Predictions of a model fitted to DFT

When Bi(0001) on a N-terminated Ta₂N(−12−11) (ε-Fe2N type) substrate is calculated with ML-r2SCAN+rVV10 (remark: this method failed a lab check), the interface separation energy is 1.25 J/m2.
We ran ML-r2SCAN+rVV10 on TiN(001) on GaPO4(01−12) (berlinite structure) (remark: this method failed a lab check) and found that its interface separation energy is 1.22 J/m2.
When K(110) on a C(110) (diamond structure) substrate is calculated with ML-r2SCAN+rVV10 (remark: this method failed a lab check), the interface separation energy is 1.47 J/m2.
When Ni(111) on a Mo₂C(101) (ζ-Fe2N type) substrate is calculated with ML-r2SCAN+rVV10 (remark: this method failed a lab check), the interface separation energy is 4.09 J/m2.
When Zn(0001) on a Ta-terminated Ta₂B(001) (CuAl2 type) substrate is calculated with ML-r2SCAN+rVV10 (remark: this method failed a lab check), the interface separation energy is 3.36 J/m2.
When Os(0001) on a ReB₂(11−20) (rhenium diboride type) substrate is calculated with ML-r2SCAN+rVV10 (remark: this method failed a lab check), the interface separation energy is 5.60 J/m2.
We ran ML-r2SCAN+rVV10 on Ni(001) on CaWO4(001) (scheelite structure) (remark: this method failed a lab check) and found that its interface separation energy is 1.10 J/m2.
When Mg(0001) on a Pd₂Si(11−21) (Fe2P type) substrate is calculated with ML-r2SCAN+rVV10 (remark: this method failed a lab check), the interface separation energy is 2.27 J/m2.
We ran ML-r2SCAN+rVV10 on Tl(0001) on MgWO4(010) (wolframite structure) (remark: this method failed a lab check) and found that its interface separation energy is 0.40 J/m2.
We ran ML-r2SCAN+rVV10 on W(110) on a B-terminated VB₂(0001) (aluminium diboride type) substrate (remark: this method failed a lab check) and found that its interface separation energy is 5.74 J/m2.
We ran ML-r2SCAN+rVV10 on Ni(001) on LaB6(111) (calcium hexaboride structure) (remark: this method failed a lab check) and found that its interface separation energy is 3.13 J/m2.
When Cu(001) on a Mo₂N(101) (anti-anatase type) substrate is calculated with ML-r2SCAN+rVV10 (remark: this method failed a lab check), the interface separation energy is 2.96 J/m2.
We ran ML-r2SCAN+rVV10 on V(110) on a B-terminated ZrB₂(0001) (aluminium diboride type) substrate (remark: this method failed a lab check) and found that its interface separation energy is 6.59 J/m2.
We ran ML-r2SCAN+rVV10 on Re(0001) on a ZrC(110) (rock salt type) substrate (remark: this method failed a lab check) and found that its interface separation energy is 4.88 J/m2.
When Cu(111) on a Sr-terminated SrHfO₃(101) (orthorhombic perovskite type) substrate is calculated with ML-r2SCAN+rVV10 (remark: this method failed a lab check), the interface separation energy is 1.01 J/m2.
When Al(111) on a Zr-terminated SrZrO₃(101) (orthorhombic perovskite type) substrate is calculated with ML-r2SCAN+rVV10 (remark: this method failed a lab check), the interface separation energy is 1.21 J/m2.
We ran ML-r2SCAN+rVV10 on Nb(110) on a LiYF₄(101) (scheelite type) substrate (remark: this method failed a lab check) and found that its interface separation energy is 0.69 J/m2.
We ran ML-r2SCAN+rVV10 on Mg(0001) on a La₂SiO₅(100) (X1 oxyorthosilicate type) substrate (remark: this method failed a lab check) and found that its interface separation energy is 0.79 J/m2.
We ran ML-r2SCAN+rVV10 on Tl(0001) on Li2O(110) (antifluorite structure) (remark: this method failed a lab check) and found that its interface separation energy is 0.55 J/m2.
When Ba(110) on Ta2B(101) (CuAl2 structure) is calculated with ML-r2SCAN+rVV10 (remark: this method failed a lab check), the interface separation energy is 2.01 J/m2.
When CoAl(110) on a NaTaO₃(010) (orthorhombic perovskite type) substrate is calculated with ML-r2SCAN+rVV10 (remark: this method failed a lab check), the interface separation energy is 0.63 J/m2.
When CuZn(110) on AlF3(11−20) (rhombohedral trifluoride structure) is calculated with ML-r2SCAN+rVV10 (remark: this method failed a lab check), the interface separation energy is 0.26 J/m2.
We ran ML-r2SCAN+rVV10 on Mo(110) on SnO2(110) (rutile structure) (remark: this method failed a lab check) and found that its interface separation energy is 2.62 J/m2.
When Bi(0001) on a LiNbO₃(11−20) (lithium niobate type) substrate is calculated with ML-r2SCAN+rVV10 (remark: this method failed a lab check), the interface separation energy is 0.31 J/m2.